Compound, Functional, Remark, EWF [eV]
Zn3Ir/a-Al2O3 gate stack, ML-r²SCAN, a learned potential made the glass; this method failed a lab check, 3.8